A fitted model's guesses for possibly hypothetical materials (not calculations):

We ran ML-r²SCAN+rVV10 on orthorhombic Bi6 Na1 Zn1 (space group Amm2) and found that its plasma frequency is 5.10 eV.
We ran ML-r2SCAN meta-GGA on Y5AlGe5 (space group Cmcm) and found that its plasma frequency is 2.62 eV.
We ran ML-r2SCAN meta-GGA on orthorhombic In1 Nb1 Ti3 (space group Cmcm) and found that its plasma frequency is 2.34 eV.
We ran ML-r2SCAN meta-GGA on monoclinic Al4 Fe1 Zn1 (space group C2/c) and found that its plasma frequency is 2.77 eV.